# Machine-learning estimates for materials that may not exist (not simulated directly)

With ML-DFT-r2SCAN, we obtain for Cs2CaBiO5 (Pmmm) a modulus of rigidity of 25.0 GPa.
Calculations on ZrIrTi (F-43m) with ML-DFT-r2SCAN yield a modulus of rigidity of 37.0 GPa.
With ML-r2SCAN+rVV10, we obtain for Mg2BiZn2 (P4/mbm) a modulus of rigidity of 15.2 GPa.
Calculations on ordered K0.5Na1.5HfNp3S8 (P2/c) with ML-DFT-r2SCAN yield a modulus of rigidity of 23.7 GPa.
Calculations on Mn3Sn2Si (P6/mmm) with ML-DFT-r2SCAN yield a modulus of rigidity of 62 GPa.
Calculations on Mn10In3Fe5Sn3 (P4/mmm) with ML-DFT-r2SCAN yield a modulus of rigidity of 41.8 GPa.
Calculations on In3Si3Ru2Pt4 (P3) with ML-DFT-r2SCAN yield a modulus of rigidity of 64 GPa.
With ML-DFT-r2SCAN, we obtain for Ti15SiO32 (P1) a modulus of rigidity of 80 GPa.
With ML-DFT-r2SCAN, we obtain for Ra2AsO3 (Immm) a modulus of rigidity of 26.1 GPa.
With ML-DFT-r2SCAN, we obtain for Ce2AgS4 (Fdd2) a modulus of rigidity of 25.7 GPa.
With ML-r2SCAN+D4, we obtain for Mg5ZrTi2Te7Se4 (P-31m) a modulus of rigidity of 24.0 GPa.
With ML-DFT-r2SCAN, we obtain for Hf4PdAu (Cmmm) a modulus of rigidity of 57 GPa.
With ML-DFT-r2SCAN, we obtain for CdAl4B7 (P-3m1) a modulus of rigidity of 75 GPa.
With ML-DFT-r2SCAN, we obtain for KCoP (F-43m) a modulus of rigidity of 18.4 GPa.
With ML-DFT-r2SCAN, we obtain for Ba2CeV3H3O6 (P63/mmc) a modulus of rigidity of 64 GPa.
With ML-DFT-r2SCAN, we obtain for InAsO4 (Pnma) a modulus of rigidity of 42.8 GPa.
With ML-DFT-r2SCAN, we obtain for Ca3AlGaSi2 (Imm2) a modulus of rigidity of 40.5 GPa.
With ML-r2SCAN+rVV10, we obtain for Ca3La4Tl3S4I8 (Pmm2) a modulus of rigidity of 12.8 GPa.
Calculations on LaOsC3 (I4mm) with ML-DFT-PBEsol yield a modulus of rigidity of 86 GPa.
Calculations on ordered MnGe0.5Si0.5 (P4/mmm) with ML-DFT-PBEsol yield a modulus of rigidity of 101 GPa.
Calculations on YOsAs2 (I-4m2) with ML-DFT-r2SCAN yield a modulus of rigidity of 48.1 GPa.
With ML-r2SCAN+rVV10, we obtain for H18C18SN5 (R-3) a modulus of rigidity of 5.1 GPa.
With ML-DFT-PBEsol, we obtain for Zr16Ti8C3N15O6 (P2) a modulus of rigidity of 148 GPa.
Calculations on MgPd3Be (Fm-3m) with ML-DFT-r2SCAN yield a modulus of rigidity of 55 GPa.